Machine-learning estimates, not calculations

1. monoclinic hafnium dioxide in P21/c, monoclinic, complex of the nitrogen interstitial and a vacant hafnium site: surrogate HSE06 complex binding energy (energy cost of separating the pair) for neutral pair from neutral constituents 4.99 eV